orthorhombic W3Al (space group #71), (001) slab
functional: ML-DFT (r2SCAN)
surface energy σ: 2.82 J/m^2

rhombohedral GdBe3As3 (space group #148), (10-11) slab
functional: ML-r2SCAN+rVV10
surface energy σ: 0.71 J/m^2

amorphous SiO2/HfO2 with an oxide layer of 75% Nd and 25% Li
functional: ML-DFT (r2SCAN)
remark: a learned potential made the glass; this method failed a lab check; the HfO2 is largely crystalline
change in threshold voltage: -0.692 V

bilayer ZrF4
functional: ML-r2SCAN+rVV10
remark: this method failed a lab check
ideal work of separation: 0.452 J/m^2